Estimates for ideal, clean interfaces

ML-r2SCAN+rVV10 predicts that tetragonal Ti$_{5}$Se$_{4}$(100) deposited on trigonal ZrTe$_{2}$(0001) has a work per unit area to separate the interface into two free surfaces of 0.4 J m-2.

ML-r2SCAN+rVV10 predicts that hcp Os(10-11) deposited on α-GaGeTe(0001) (remark: this method failed a lab check: work of separation) has a work per unit area to separate the interface into two free surfaces of 1.19 J m-2.

ML-r2SCAN+rVV10 predicts that anti-ThCr2Si2-type La$_{2}$BiO$_{2}$(103) deposited on bcc Nb(100) has a work per unit area to separate the interface into two free surfaces of 2.24 J m-2.

ML-r2SCAN+rVV10 gives a Ru(0001)/MgF$_{2}$(100) stack (remark: this method failed a lab check: a work of adhesion's change between two substrates) a reversible work per unit area to separate the interface into two free surfaces of 0.52 J m-2.

ML-r2SCAN+rVV10 predicts that hexagonal LiPd(0001) deposited on pyrochlore Ca$_{2}$Ta$_{2}$O$_{7}$(110) (remark: this method failed a lab check: work of separation) has a work per unit area to separate the interface into two free surfaces of 0.94 J m-2.

ML-r2SCAN+rVV10 gives rhombohedral RbDyO$_{2}$(10-14) deposited on tetragonal PrOCl(001) a work per unit area to separate the interface into two free surfaces of 0.35 J m-2.

ML-r2SCAN+rVV10 gives orthorhombic HfSi$_{2}$(010) deposited on tetragonal ZrO$_{2}$(101) (remark: this method failed a lab check: work of separation) a work per unit area to separate the interface into two free surfaces of 1.56 J m-2.

ML-r2SCAN+rVV10 predicts that monoclinic HfTe$_{3}$(001) deposited on tetragonal Ga$_{2}$Te$_{5}$(121) (remark: this method failed a lab check: work of separation) has a work per unit area to separate the interface into two free surfaces of 0.26 J m-2.

ML-r2SCAN+rVV10 gives B20 PdGa(100) deposited on trigonal Pr$_{2}$O$_{2}$S(0001) (remark: this method failed a lab check: work of separation) a work per unit area to separate the interface into two free surfaces of 0.97 J m-2.

ML-r2SCAN+rVV10 gives orthorhombic PtGe(101) deposited on cubic MgAg(100) a work per unit area to separate the interface into two free surfaces of 2.6 J m-2.

ML-r2SCAN+rVV10 gives CsCl-type YbPd(111) deposited on tetragonal NbAs(103) a work per unit area to separate the interface into two free surfaces of 2.4 J m-2.

ML-r2SCAN+rVV10 gives AlB2-type ThNi$_{2}$(0001) deposited on B2 PrMg(111) a work per unit area to separate the interface into two free surfaces of 3.09 J m-2.

ML-r2SCAN+rVV10 gives I41/a BaMoO4(101) on P42/mnm TiO2(101) a work per unit area to separate the interface into two free surfaces of 0.71 J m-2.

ML-r2SCAN+rVV10 predicts that bcc Nb(110) deposited on orthorhombic Cu$_{2}$GeTe$_{3}$(121) has a work per unit area to separate the interface into two free surfaces of 2.65 J m-2.

ML-r2SCAN+rVV10 gives orthorhombic FeB(001) deposited on cubic GaAs(100) (remark: this method failed a lab check: work of separation) a work per unit area to separate the interface into two free surfaces of 1.99 J m-2.

ML-r2SCAN+rVV10 gives a Ni(001)/V$_{2}$C(110) stack (remark: this method has passed no lab check, and failed one on pairs that react) a reversible work per unit area to separate the interface into two free surfaces of 4.58 J m-2.

ML-r2SCAN+rVV10 predicts that WC-type ZrTe(11-20) deposited on hexagonal NbN(10-10) has a work per unit area to separate the interface into two free surfaces of 1.58 J m-2.

ML-r2SCAN+rVV10 predicts that hexagonal Nb$_{4}$AlC$_{3}$(0001) deposited on tetragonal Ba$_{4}$Sb$_{2}$O(001) (remark: this method failed a lab check: work of separation) has a work per unit area to separate the interface into two free surfaces of 1.37 J m-2.

ML-r2SCAN+rVV10 gives I41/amd ScVO4(101) on Cmcm La3TaO7(001) a work per unit area to separate the interface into two free surfaces of 1.71 J m-2.

ML-r2SCAN+rVV10 gives antifluorite Rh$_{2}$P(111) deposited on trigonal CaI$_{2}$(0001) (remark: this method failed a lab check: work of separation) a work per unit area to separate the interface into two free surfaces of 0.4 J m-2.

ML-r2SCAN+rVV10 gives P4/nmm LaOBr(001) on Pm-3m KZnF3(110) a work per unit area to separate the interface into two free surfaces of 0.63 J m-2.

ML-r2SCAN+rVV10 predicts that cubic YPd$_{3}$(111) deposited on C40 NbGe$_{2}$(0001) has a work per unit area to separate the interface into two free surfaces of 3.1 J m-2.

ML-r2SCAN+rVV10 gives hexagonal TaSi$_{2}$(10-11) deposited on cubic LaTe(100) a work per unit area to separate the interface into two free surfaces of 1.71 J m-2.

ML-r2SCAN+rVV10 predicts that Cmcm ScGe(001) on Pnma SrCaSi(001) (remark: this method failed a lab check: work of separation) has a work per unit area to separate the interface into two free surfaces of 1.18 J m-2.